Estimated by a model fitted to DFT

When LaOF(001)/tetragonal ZrO₂(001) is calculated with surrogate r2SCAN+rVV10, the work of separation per unit area is 1.87 J m-2.

We ran surrogate r2SCAN+rVV10 on BaMoO₄(001)/HgF₂(100) and found that its work of separation per unit area is 1.23 J m-2.

We ran surrogate r2SCAN+rVV10 on Fm-3m Al(100) on R-3m RbSmSe2(10-14) (remark: this method failed a lab check: work of separation) and found that its work of separation per unit area is 0.58 J m-2.

We ran surrogate r2SCAN+rVV10 on P-6m2 NbN(10-10) on P4/nmm LaCuOSe(102) (remark: this method failed a lab check: work of separation) and found that its work of separation per unit area is 1.11 J m-2.

We ran surrogate r2SCAN+rVV10 on InBO₃(101̄1)/ScNbO₄(010) and found that its work of separation per unit area is 1.35 J m-2.

When Gd₂BiO₂(103)/Yb(110) is calculated with surrogate r2SCAN+rVV10, the work of separation per unit area is 1.26 J m-2.

We ran surrogate r2SCAN+rVV10 on I41md NbP(103) on I4/mcm Ir3Si(101) and found that its work of separation per unit area is 3.71 J m-2.

We ran surrogate r2SCAN+rVV10 on SrPd₅(0001)/TbHg(111) and found that its work of separation per unit area is 4.03 J m-2.

We ran surrogate r2SCAN+rVV10 on Cmcm NiB(111) on Fm-3m Co2FeAl(100) and found that its work of separation per unit area is 4.72 J m-2.

When Fm-3m InTe(100) on P6/mmm BaAg5(10-10) is calculated with surrogate r2SCAN+rVV10, the work of separation per unit area is 1.29 J m-2.

When C2/m Pt3Si(10-1) on Fm-3m ErAs(100) is calculated with surrogate r2SCAN+rVV10, the work of separation per unit area is 2.08 J m-2.

When NbPd₃(112)/CuAu₃(111) is calculated with surrogate r2SCAN+rVV10, the work of separation per unit area is 3.46 J m-2.